Formula  Theory  Remark  ρ [g/cm^3]
amorphous Ga87Hf13 oxide  ML-r2SCAN+rVV10  a learned potential made the glass  5.9